Machine-learning estimates, not calculations

At the ML-r2SCAN level, Sb(Ti) diffusing via V(Ti) [-3] in TiO2 (anatase) shows an activation energy for migration of 2.72 eV.

At the ML-HSE06 level, vacancy-assisted Se on O sites (with V_O) [+2] in Al2O3 (θ-phase) shows an energy barrier for diffusion (excluding formation) of 2.67 eV.

At the surrogate HSE06 level, Hf migration by the interstitial mechanism in YF3 [Pnma] (orthorhombic, charge +2) shows an energy barrier for diffusion (excluding formation) of 1.78 eV.

According to ML-predicted r2SCAN, phosphorus migration by the interstitial mechanism in CdTe [F-43m] (zinc-blende, charge +1) has a diffusion barrier of 0.68 eV.

At the surrogate HSE06 level, interstitial H atoms in the +1 charge state in bixbyite In2O3 shows a rate-limiting migration barrier of 0.98 eV.

At the surrogate r2SCAN level, Ca_Al–V_Al pair with charge -4 in AlAs (zinc-blende) shows a migration energy of 2.12 eV.

According to ML-r2SCAN, Sr_i with charge +2 in La2O3 (hexagonal) has a migration enthalpy of 1.44 eV.

According to ML-estimated HSE06, P in interstitial configuration in charge state +1 in YOF [R-3m] (rhombohedral) has a kinetic barrier to long-range diffusion of 1.2 eV.

At the ML-estimated r2SCAN level, Ni atom at an interstitial site in charge state +1 in ZrO2 (monoclinic) shows a migration barrier of 2.5 eV.

According to estimated r2SCAN, C-site Cd with an adjacent C vacancy, q = +2 in 4H-SiC has a diffusion barrier of 4.68 eV.

At the ML-predicted r2SCAN level, migration of interstitial Co in BN [F-43m] (zinc-blende, charge +2) shows a hopping barrier for long-range diffusion of 1.58 eV.

According to ML-r2SCAN, the Si_Zn–V_Zn complex with charge -2 in ZnSe (zinc-blende) has a kinetic barrier to long-range diffusion of 1.7 eV.

At the surrogate HSE06 level, interstitial P with charge +1 in germanium shows a kinetic barrier to long-range diffusion of 0.47 eV.

According to ML-predicted HSE06, Ta interstitial, q = +2 in GaAs (zinc-blende) has a long-range migration barrier of 1.86 eV.

At the ML-predicted HSE06 level, interstitially diffusing N, q = -3 in Ga2O3 [C2/m] (β-phase) shows a hopping barrier for long-range diffusion of 1.42 eV.

At the ML-predicted HSE06 level, Si interstitial, q = +4 in BAs (zinc-blende) shows a hopping barrier for long-range diffusion of 2.57 eV.